Predictions of a model fitted to DFT for real and hypothetical materials (not simulated directly)

When a neutral O-site vacancy in Nb2SbO2 (space group Cmc2_1, #36) (at the O-rich extreme) is calculated with ML-r2SCAN, the net magnetic moment change Δμ is 0.00 μB.

We ran ML-r2SCAN on a neutral Rh-site vacancy in RhZr2 (space group P6_3/mmc, #194) (at the Rh-rich extreme) and found that its net magnetic moment change Δμ is 0.00 μB.

When a neutral Si-site vacancy in BaSiP2O8 (space group C2/m, #12) (at the Si-rich extreme) is calculated with ML-r2SCAN, the net magnetic moment change Δμ is 1.29 μB.

When a neutral Ga-site vacancy in InGa2Y (space group Fm-3m, #225) (at the Ga-rich extreme) is calculated with ML-r2SCAN, the net magnetic moment change Δμ is 0.00 μB.

When a neutral U-site vacancy in Sc3U7As16Rh14 (space group P4/nmm, #129) (at the U-rich extreme) is calculated with ML-r2SCAN, the net magnetic moment change Δμ is 1.97 μB.

When a neutral Al-site vacancy in AlIr2Mn2 (space group I4/mmm, #139) (at the Al-rich extreme) is calculated with ML-r2SCAN, the net magnetic moment change Δμ is 0.03 μB.

We ran ML-r2SCAN on a neutral Zn vacancy in SrMg12Zn23O36 (space group Cm) (Zn-rich) and found that its net magnetic moment change Δμ is 1.75 μB.

When a neutral Bi vacancy in Bi2Si2O7 (space group P21/m) (Bi-rich) is calculated with ML-r2SCAN, the net magnetic moment change Δμ is 1.07 μB.

When a neutral Cr vacancy in Cr22Fe2B7 (space group Imm2) (Cr-rich) is calculated with ML-r2SCAN, the net magnetic moment change Δμ is 1.85 μB.

When a neutral Nb vacancy in Nb3Te (space group P42/n) (Nb-rich) is calculated with ML-r2SCAN, the net magnetic moment change Δμ is 0.00 μB.

When a neutral Si vacancy in Sr3SiGeO7 (space group Ima2) (Si-rich) is calculated with ML-r2SCAN, the net magnetic moment change Δμ is 0.02 μB.

We ran ML-r2SCAN on a neutral Ta-site vacancy in AlTa2Ti2C3 (space group R-3m, #166) (at the Ta-rich extreme) and found that its net magnetic moment change Δμ is 0.00 μB.

We ran ML-r2SCAN on a neutral Zn-site vacancy in Zn2Mg3Sc2 (space group P-42m, #111) (at the Zn-rich extreme) and found that its net magnetic moment change Δμ is 0.00 μB.

We ran ML-r2SCAN on a neutral Al vacancy in ZnInAlO4 (space group Cmcm) (Al-rich) and found that its net magnetic moment change Δμ is 1.43 μB.

We ran ML-r2SCAN+rVV10 on a neutral Cd-site vacancy in ordered Cd0.5Zn0.5S (space group Cm, #8) (at the Cd-rich extreme) and found that its net magnetic moment change Δμ is 0.00 μB.

We ran ML-r2SCAN on a neutral Ta-site vacancy in Co4Ta5Si6 (space group I4/mmm, #139) (at the Ta-rich extreme) and found that its net magnetic moment change Δμ is 0.00 μB.

We ran ML-r2SCAN on a neutral Hf-site vacancy in HfLuBa2HO5 (space group P4/mmm, #123) (at the Hf-rich extreme) and found that its net magnetic moment change Δμ is 1.67 μB.

When a neutral Cd vacancy in CdIn4Sb4Se (space group R3m) (Cd-rich) is calculated with ML-r2SCAN+rVV10, the net magnetic moment change Δμ is -0.01 μB.

We ran ML-r2SCAN+rVV10 on a neutral Se-site vacancy in K3SbSe3 (space group P2_13, #198) (at the Se-rich extreme) and found that its net magnetic moment change Δμ is 0.00 μB.

When a neutral Te vacancy in CrPTe (space group P213) (Te-rich) is calculated with ML-r2SCAN, the net magnetic moment change Δμ is 0.79 μB.

We ran ML-r2SCAN on a neutral Sr-site vacancy in Sn2CdSrP4 (space group I-4, #82) (at the Sr-rich extreme) and found that its net magnetic moment change Δμ is 0.00 μB.

When a neutral Al-site vacancy in Al5Y3O12 (space group Ia-3d, #230) (at the Al-rich extreme) is calculated with ML-r2SCAN, the net magnetic moment change Δμ is 0.99 μB.

We ran ML-r2SCAN on a neutral O vacancy in Eu6As9P3N16O12 (space group P1) (O-rich) and found that its net magnetic moment change Δμ is -0.02 μB.

We ran ML-r2SCAN on a neutral Ti-site vacancy in Ti3As2 (space group P4/m, #83) (at the Ti-rich extreme) and found that its net magnetic moment change Δμ is 0.01 μB.